{"formula": "tetragonal Cs2Na(NH2)3", "sg": "P42/m, #84", "xc": "ML-r²SCAN", "remark": "without LO-TO splitting", "highest phonon wavenumber at q = 0 (without LO–TO splitting) [1/cm]": 3456}
{"formula": "Sr3IF7", "sg": "P3m1", "xc": "ML-r²SCAN+rVV10", "remark": "without LO-TO splitting", "highest phonon wavenumber at q = 0 (without LO–TO splitting) [1/cm]": 425}
{"formula": "Tm14NiHg7Pt2", "sg": "Pnma", "xc": "ML-r²SCAN+rVV10", "remark": "without LO-TO splitting", "highest phonon wavenumber at q = 0 (without LO–TO splitting) [1/cm]": 183}
{"formula": "tetragonal Fr3RbB12H12", "sg": "P42nm, #102", "xc": "ML-r²SCAN", "remark": "without LO-TO splitting", "highest phonon wavenumber at q = 0 (without LO–TO splitting) [1/cm]": 2608}
{"formula": "tetragonal BaBeS2", "sg": "I-42d, #122", "xc": "ML-r²SCAN", "remark": "without LO-TO splitting", "highest phonon wavenumber at q = 0 (without LO–TO splitting) [1/cm]": 534}
{"formula": "monoclinic Cs2MoO2S2", "sg": "C2/c, #15", "xc": "ML-r²SCAN+rVV10", "remark": "without LO-TO splitting", "highest phonon wavenumber at q = 0 (without LO–TO splitting) [1/cm]": 886}
{"formula": "orthorhombic strontium tellurate", "sg": "Pbcm, #57", "xc": "ML-r²SCAN", "remark": "without LO-TO splitting", "highest phonon wavenumber at q = 0 (without LO–TO splitting) [1/cm]": 804}
{"formula": "C10H8NiN6O4S2", "sg": "P-1", "xc": "ML-r²SCAN+rVV10", "remark": "without LO-TO splitting", "highest phonon wavenumber at q = 0 (without LO–TO splitting) [1/cm]": 3388}
{"formula": "tetragonal Li7TaO6", "sg": "I4mm, #107", "xc": "ML-HSE06", "remark": "without LO-TO splitting", "highest phonon wavenumber at q = 0 (without LO–TO splitting) [1/cm]": 803}
{"formula": "triclinic Li2GeSe2S", "sg": "P-1, #2", "xc": "ML-r²SCAN+rVV10", "remark": "without LO-TO splitting", "highest phonon wavenumber at q = 0 (without LO–TO splitting) [1/cm]": 431}
{"formula": "monoclinic Ni2DyMoO6", "sg": "C2/m, #12", "xc": "ML-r²SCAN+U", "remark": "without LO-TO splitting", "highest phonon wavenumber at q = 0 (without LO–TO splitting) [1/cm]": 757}
{"formula": "Ti4As2O13", "sg": "C2/c", "xc": "ML-r²SCANh", "remark": "without LO-TO splitting", "highest phonon wavenumber at q = 0 (without LO–TO splitting) [1/cm]": 946}
{"formula": "cubic ordered ZnTe0.75Se0.25", "sg": "P-43m, #215", "xc": "ML-r²SCAN", "remark": "without LO-TO splitting", "highest phonon wavenumber at q = 0 (without LO–TO splitting) [1/cm]": 197}
{"formula": "monoclinic LaGa2", "sg": "C2/m, #12", "xc": "ML-r²SCAN", "remark": "without LO-TO splitting", "highest phonon wavenumber at q = 0 (without LO–TO splitting) [1/cm]": 217}
{"formula": "monoclinic (HfH7N4)2(Hf3H2N8)", "sg": "P21, #4", "xc": "ML-r²SCAN", "remark": "without LO-TO splitting", "highest phonon wavenumber at q = 0 (without LO–TO splitting) [1/cm]": 3775}
{"formula": "monoclinic lithium antimonate", "sg": "C2/c, #15", "xc": "ML-r²SCAN", "remark": "without LO-TO splitting", "highest phonon wavenumber at q = 0 (without LO–TO splitting) [1/cm]": 793}
{"formula": "triclinic BaMg2Cl6", "sg": "P1, #1", "xc": "ML-r²SCAN+D4", "remark": "without LO-TO splitting", "highest phonon wavenumber at q = 0 (without LO–TO splitting) [1/cm]": 347}
{"formula": "trigonal KAgTeO3·3H2O", "sg": "P31c, #159", "xc": "ML-r²SCAN", "remark": "without LO-TO splitting", "highest phonon wavenumber at q = 0 (without LO–TO splitting) [1/cm]": 3498}
{"formula": "monoclinic CaMoSiO5", "sg": "C2/c, #15", "xc": "ML-r²SCAN+U", "remark": "without LO-TO splitting", "highest phonon wavenumber at q = 0 (without LO–TO splitting) [1/cm]": 956}
{"formula": "rhombohedral Sm6NpO12", "sg": "R-3, #148", "xc": "ML-r²SCAN", "remark": "without LO-TO splitting", "highest phonon wavenumber at q = 0 (without LO–TO splitting) [1/cm]": 686}
{"formula": "monoclinic Ca2HfO(PO4)2", "sg": "Cc, #9", "xc": "ML-r²SCAN", "remark": "without LO-TO splitting", "highest phonon wavenumber at q = 0 (without LO–TO splitting) [1/cm]": 1139}
{"formula": "hexagonal SrPtSb", "sg": "P-6m2, #187", "xc": "ML-r²SCAN+rVV10", "remark": "without LO-TO splitting", "highest phonon wavenumber at q = 0 (without LO–TO splitting) [1/cm]": 184}
{"formula": "monoclinic SrZrSi2O7", "sg": "C2, #5", "xc": "ML-r²SCAN", "remark": "without LO-TO splitting", "highest phonon wavenumber at q = 0 (without LO–TO splitting) [1/cm]": 1044}
{"formula": "orthorhombic MgZnZrO4", "sg": "Imma, #74", "xc": "ML-r²SCAN", "remark": "without LO-TO splitting", "highest phonon wavenumber at q = 0 (without LO–TO splitting) [1/cm]": 675}